{"formula": "Sr2Si", "sg": "Pnma", "case": "Ni on Sr's site", "xc": "ML-r2SCAN with HSE06 band edges", "remark": "further charges may be stable", "transition level above valence band (0/-1) [eV]": 0.36}
{"formula": "C2H16B9N", "sg": "P21", "case": "N vacancy", "xc": "ML-HSE06", "remark": "further charges may be stable", "transition level above valence band (0/-1) [eV]": 4.54}
{"formula": "Li2Mg2O12S3", "sg": "Pbcn", "case": "Cl_{O} defect", "xc": "ML-r2SCAN with HSE06 band edges", "remark": "further charges may be stable", "transition level above valence band (0/-1) [eV]": 3.96}
{"formula": "Mg2P3SbSi2", "sg": "C2", "case": "C_{P} defect", "xc": "ML-r2SCAN+rVV10 with HSE06 band edges", "remark": "further charges may be stable", "transition level above valence band (0/-1) [eV]": 0.15}
{"formula": "BaSrAg2S2F2", "sg": "P4mm", "case": "Li on Sr's site", "xc": "ML-DD-RSH-CAM", "remark": "further charges may be stable", "transition level above valence band (0/-1) [eV]": 0.33}
{"formula": "CdMgSe2", "sg": "P-4m2", "case": "Cd_{Se} defect", "xc": "ML-DD-RSH-CAM", "remark": "further charges may be stable", "transition level above valence band (0/-1) [eV]": 3.25}
{"formula": "Ba3P2Se8", "sg": "P21/c", "case": "K_{Ba} defect", "xc": "ML-HSE06", "remark": "further charges may be stable", "transition level above valence band (0/-1) [eV]": 0.16}
{"formula": "RhP2 (rhodium diphosphide)", "sg": "P21/c", "case": "Ge_{P} defect", "xc": "ML-r2SCAN with HSE06 band edges", "remark": "further charges may be stable", "transition level above valence band (0/-1) [eV]": 0.00}
{"formula": "CN2Sn", "sg": "Cm", "case": "N_{i} defect", "xc": "ML-r2SCAN with HSE06 band edges", "remark": "further charges may be stable", "transition level above valence band (0/-1) [eV]": 0.41}
{"formula": "CdTe4Zn3", "sg": "P-43m", "case": "Li_{Cd} defect", "xc": "ML-r2SCAN+rVV10 with HSE06 band edges", "remark": "further charges may be stable", "transition level above valence band (0/-1) [eV]": 0.07}
{"formula": "CdInPSe", "sg": "R3m", "case": "C_{P} defect", "xc": "ML-HSE06", "remark": "further charges may be stable", "transition level above valence band (0/-1) [eV]": 0.04}
{"formula": "HfO2 (hafnium(IV) oxide)", "sg": "P21/c", "case": "Y_{Hf} defect", "xc": "ML-r2SCAN", "remark": "further charges may be stable", "transition level above valence band (0/-1) [eV]": 0.61}
{"formula": "stillwellite-type barium borophosphate", "case": "Si_{B} defect", "xc": "ML-r2SCAN with HSE06 band edges", "remark": "further charges may be stable", "transition level above valence band (0/-1) [eV]": 5.44}
{"formula": "Ag2SnTe4Zn", "sg": "I-4", "case": "N_{Te} defect", "xc": "ML-DD-RSH-CAM", "remark": "further charges may be stable", "transition level above valence band (0/-1) [eV]": 0.02}
{"formula": "Cu2CdGeSe2S2", "sg": "C2", "case": "Al on Ge's site", "xc": "ML-r2SCAN with HSE06 band edges", "remark": "further charges may be stable", "transition level above valence band (0/-1) [eV]": 0.04}
{"formula": "AgGaS2", "sg": "I4/mcm", "case": "Br on S's site", "xc": "ML-HSE06", "remark": "further charges may be stable", "transition level above valence band (0/-1) [eV]": 1.56}
{"formula": "Pb8Zr7TiO24", "sg": "Pm-3m", "case": "N on O's site", "xc": "ML-r2SCAN with HSE06 band edges", "remark": "further charges may be stable", "transition level above valence band (0/-1) [eV]": 0.79}
{"formula": "Al2InSb3", "sg": "Cc", "case": "Sn_{Sb} defect", "xc": "ML-HSE06", "remark": "further charges may be stable", "transition level above valence band (0/-1) [eV]": 0.14}
{"formula": "Cd3SeTe2", "sg": "Fdd2", "case": "Te_{Cd} defect", "xc": "ML-HSE06", "remark": "further charges may be stable", "transition level above valence band (0/-1) [eV]": 1.31}
{"formula": "AlBaGaS4", "sg": "P4/nbm", "case": "Si_{Ga} defect", "xc": "ML-r2SCAN with HSE06 band edges", "remark": "further charges may be stable", "transition level above valence band (0/-1) [eV]": 3.47}
{"formula": "Ac3Ag4LaO8", "sg": "R-3m", "case": "F_{O} defect", "xc": "ML-r2SCAN with HSE06 band edges", "remark": "further charges may be stable", "transition level above valence band (0/-1) [eV]": 2.89}
{"formula": "BeMgP4Si2", "sg": "I-4", "case": "C_{P} defect", "xc": "ML-DD-RSH-CAM", "remark": "further charges may be stable", "transition level above valence band (0/-1) [eV]": 0.22}
{"formula": "Cd3HgTe4", "sg": "P-43m", "case": "Br_{Te} defect", "xc": "ML-HSE06", "remark": "further charges may be stable", "transition level above valence band (0/-1) [eV]": 1.25}